AcBrGeMg in C2, monoclinic by ML-r2SCAN+SOC => α (VB spin splitting) 0.2062 eV Å
Na$_6$O$_{26}$Rb$_{24}$Sn$_3$Xe in P$\bar{1}$, triclinic by ML-r2SCAN+SOC => α (VB spin splitting) 0.0000 eV Å
H$_4$N$_2$O$_4$Te$_2$ in P2$_1$/c, monoclinic by ML-r2SCAN+SOC => α (VB spin splitting) 0.0000 eV Å
AuBaRbCl4 in P21/m, monoclinic by ML-r2SCAN+SOC => α (VB spin splitting) 0.0000 eV Å